Estimates from a network trained on simulations for possibly hypothetical materials:

formula; space group; system; theory; remark; transition level above valence band (+1/0) [eV]
β-Mo2NdO8Rb; -; H_i defect; ML-HSE; "further charges may be stable; 4f levels left out"; 3.88
Li13Zn4N7; R3m; N on Zn's site; ML-r2SCAN with HSE06 band edges; further charges may be stable; 1.11
K3Na2AlGe2S8; P-1; Sn on Na's site; ML-HSE; further charges may be stable; 2.43
zinc diphosphide (ZnP2); P4_32_12, No. 96; O_P defect; ML-DD-RSH-CAM; further charges may be stable; 1.15
Cs2Te3; Cmc2_1, No. 36; Br_Te defect; ML-HSE; further charges may be stable; 0.66
Nb2SiTe4; P2_1/c, No. 14; H_i defect; ML-DD-RSH-CAM; further charges may be stable; 0.10
CaClO2Y; C2/m, No. 12; V_O defect; ML-DD-RSH-CAM; further charges may be stable; 5.40
BeSnP2; I-42d; P vacancy; ML-r2SCAN with HSE06 band edges; further charges may be stable; 0.66
O12Pb6UW; R-3m, No. 166; Os_U defect; ML-HSE; further charges may be stable; 0.76
Cu2InAlS4; I-42m; Nd on Cu's site; ML-HSE; "further charges may be stable; 4f levels left out"; 1.44
MgN2Ti; R-3m, No. 166; V_N defect; ML-DD-RSH-CAM; further charges may be stable; 1.41
PSSe3Y; P-1, No. 2; F_Se defect; ML-HSE; further charges may be stable; 0.95
Cu2GeHgS4; Pmn2_1, No. 31; Cr_Cu defect; ML-DD-RSH-CAM; further charges may be stable; 1.57
bixbyite lutetium oxide; -; Pt_Lu defect; ML-r2SCAN with HSE06 band edges; further charges may be stable; 2.07
Ag3Cu3P2S8; P1; Mg on Cu's site; ML-r2SCAN+rVV10 with HSE06 band edges; further charges may be stable; 2.18
Ca2O4Ti; Pnma, No. 62; Ta_Ti defect; ML-HSE; further charges may be stable; 4.93
MgCd4S5; I-4; Ca on Mg's site; ML-r2SCAN+rVV10 with HSE06 band edges; further charges may be stable; 0.01
ordered CdTe0.75Se0.25; P-43m, No. 215; H_i defect; ML-HSE; further charges may be stable; 1.38
Al2InN3; Cmc2_1, No. 36; V_In defect; ML-HSE; further charges may be stable; 1.16
As2BeSi; I-42d, No. 122; P_Si defect; ML-HSE; further charges may be stable; 1.35
S5Sr6Te; C2/m, No. 12; F_Te defect; ML-DD-RSH-CAM; further charges may be stable; 3.42
KLiP2O6; C2/c; O vacancy; ML-r2SCAN with HSE06 band edges; further charges may be stable; 2.21
ordered Mg0.8Zn0.2S; I-4m2, No. 119; Zn_Mg defect; ML-r2SCAN with HSE06 band edges; further charges may be stable; 0.20
Sc2O3; C2/m; interstitial O; ML-r2SCAN with HSE06 band edges; further charges may be stable; 0.81
columbite-type zinc metavanadate; -; F_O defect; ML-r2SCAN with HSE06 band edges; further charges may be stable; 2.53
C3Sr2; C2/m, No. 12; N_C defect; ML-r2SCAN with HSE06 band edges; further charges may be stable; 1.58
gadolinium oxyorthosilicate (Gd2SiO5); C2/m, No. 12; Al_Si defect; ML-r2SCAN with HSE06 band edges; further charges may be stable; 0.42
copper aluminum oxide (CuAlO2); R-3m, No. 166; O_i defect; ML-r2SCAN with HSE06 band edges; further charges may be stable; 0.88
Ag2CS2; Cmc2_1, No. 36; C_i defect; ML-DD-RSH-CAM; further charges may be stable; 0.85
B2BiHO4; P3_2, No. 145; V_Bi defect; ML-HSE; further charges may be stable; 1.30
diphosphorus trisulfide (P2S3); P2_1/c, No. 14; O_P defect; ML-r2SCAN+rVV10 with HSE06 band edges; further charges may be stable; 1.04
Sr2CaMoO6; P21/c; Co on Mo's site; ML-r2SCAN with HSE06 band edges; further charges may be stable; 1.01